Properties predicted by machine learning for known or invented materials

At the ML-r²SCAN with HSE06 band edges level, Pd_{i} in tetragonal InAlN2 [I-42d, tetragonal] (in the growth regime where the defect forms most readily) (remark: further charges may be stable) shows a defect formation energy of the 0 charge state for E_F at the valence band edge of 5.15 eV.
According to ML-r²SCAN+rVV10 with HSE06 band edges, Br on Se's site in Y2O2(SeO3) [Aem2] (in the growth that favours it most) (remark: further charges may be stable) has a defect formation energy of the 0 charge state for E_F at the valence band edge of 2.47 eV.
At the ML-r²SCAN with HSE06 band edges level, Ni_{Nb} in rhombohedral Li4Ta3NbO12 [R3, rhombohedral] (in the growth regime where the defect forms most readily) (remark: further charges may be stable) shows a defect formation energy of the 0 charge state for E_F at the valence band edge of 3.00 eV.
At the ML-r²SCAN+rVV10 with HSE06 band edges level, Se_{Hg} in cubic HgZn3Se4 [P-43m, cubic] (in the growth regime where the defect forms most readily) (remark: further charges may be stable) shows a defect formation energy of the 0 charge state for E_F at the valence band edge of 1.64 eV.